Output of a DFT surrogate for possibly hypothetical materials (not calculations).

With ML-r²SCAN, we obtain for Ti3WMo2B4 (space group Amm2) a mean sound velocity vm of 5.38 km s⁻¹.
Calculations on InCr(AlF4)F2 (space group P1) with ML-r²SCAN+U yield a mean sound velocity vm of 2.18 km s⁻¹.